Estimates for ideal, clean interfaces

Task: estimate the ML-estimated r2SCAN+rVV10 result for Cmcm ZrSi2(010) on Pm-3m MgPd(110).
Answer: work of separation 2.97 J/m²

Q: What does ML-estimated r2SCAN+rVV10 give for Pb(111) on top of LaGaO3(120) (orthorhombic perovskite structure) (remark: this method failed a lab check: a work of adhesion's change between two substrates)?
A: The work of separation is 0.65 J/m².

Task: estimate the ML-estimated r2SCAN+rVV10 result for Pm-3m LaZn(110) on Cmcm YGe(001).
Answer: work of separation 1.92 J/m²

Q: What does ML-estimated r2SCAN+rVV10 give for ZrB12(110) (Fm-3m)/Cu(100) (Fm-3m)?
A: The work of separation is 3.7 J/m².